Estimated by a model fitted to DFT

TaB₂(0001) on top of K(100) by ML-r2SCAN+rVV10 → W_sep 1.46 J/m^2
Y₂C(0001) on top of Ti₅Al₂C₃(0001) by ML-r2SCAN+rVV10 → W_sep 2.81 J/m^2
RbNdO₂(0001) on top of LiCl(100) by ML-r2SCAN+rVV10 → W_sep 0.23 J/m^2
Cr₅B₃(112) on top of hexagonal ZnS(101̄0) by ML-r2SCAN+rVV10 (remark: this method failed a lab check: work of separation) → W_sep 2.11 J/m^2